{"formula": "amorphous As18Ge13Te60Se9", "xc": "ML-r2SCAN+D3", "remark": "a learned potential made the glass", "predicted Eg excluding tail states [eV]": 1.04}
{"formula": "glassy Y-Mg-Si-O (cation ratio Y:Mg:Si = 74:17:9)", "xc": "ML-r2SCAN meta-GGA", "remark": "a learned potential made the glass", "predicted Eg including tail states [eV]": 4.02}
{"formula": "amorphous tantalum scandium oxynitride (Sc/(Ta+Sc) = 0.3, N/(N+O) = 0.37)", "xc": "ML-HSE06 hybrid DFT", "remark": "a learned potential made the glass", "predicted Eg including tail states [eV]": 3.35}
{"formula": "glassy germanium-arsenic-tellurium (24 at.% Ge, 11 at.% As and 65 at.% Te)", "xc": "ML-HSE06 hybrid DFT", "remark": "a learned potential made the glass", "predicted Eg excluding tail states [eV]": 1.28}
{"formula": "amorphous Si54Sc33Al13 oxynitride with 17% N", "xc": "ML-HSE06 hybrid DFT", "remark": "a learned potential made the glass", "predicted Eg including tail states [eV]": 4.55}
{"formula": "glassy Si19.8Al15Sc4.7O42.9N17.5", "xc": "ML-HSE06 hybrid DFT", "remark": "a learned potential made the glass", "predicted Eg including tail states [eV]": 4.29}
{"formula": "glassy arsenic-selenium-sulfur (20 at.% As, 6 at.% Se and 74 at.% S)", "xc": "ML-r2SCAN+D3", "remark": "a learned potential made the glass", "predicted Eg excluding tail states [eV]": 2.12}
{"formula": "amorphous Ge95Mg5 oxynitride with 21% N", "xc": "ML-HSE06 hybrid DFT", "remark": "a learned potential made the glass", "predicted Eg including tail states [eV]": 3.58}
{"formula": "glassy gallium-antimony-tellurium-selenium (21 at.% Ga, 12 at.% Sb, 38 at.% Te and 29 at.% Se)", "xc": "ML-HSE06 hybrid DFT", "remark": "a learned potential made the glass", "predicted Eg excluding tail states [eV]": 1.61}
{"formula": "amorphous Sn51Si3Se46", "xc": "ML-HSE06 hybrid DFT", "remark": "a learned potential made the glass", "predicted Eg excluding tail states [eV]": 1.66}
{"formula": "glassy Si31.9Sc4.8O48.1N15.2", "xc": "ML-HSE06 hybrid DFT", "remark": "a learned potential made the glass", "predicted Eg including tail states [eV]": 4.49}
{"formula": "glassy Sr29.7Si16O39.7N14.7", "xc": "ML-HSE06 hybrid DFT", "remark": "a learned potential made the glass", "predicted Eg including tail states [eV]": 3.18}
{"formula": "glassy Sr-La-Ti-Si-O (cation ratio Sr:La:Ti:Si = 35:32:18:15)", "xc": "ML-r2SCAN meta-GGA", "remark": "a learned potential made the glass", "predicted Eg including tail states [eV]": 3.69}
{"formula": "glassy Mg/Ti-doped SiO2 (12 cation % Mg and 6 cation % Ti)", "xc": "ML-r2SCAN meta-GGA", "remark": "a learned potential made the glass", "predicted Eg including tail states [eV]": 3.32}
{"formula": "glassy germanium-arsenic-antimony-tellurium-selenium (6 at.% Ge, 36 at.% As, 10 at.% Sb, 38 at.% Te and 10 at.% Se)", "xc": "ML-HSE06 hybrid DFT", "remark": "a learned potential made the glass", "predicted Eg excluding tail states [eV]": 1.46}
{"formula": "glassy Mg-doped SiO2 (16 cation % Mg)", "xc": "ML-r2SCAN meta-GGA", "remark": "a learned potential made the glass", "predicted Eg including tail states [eV]": 4.64}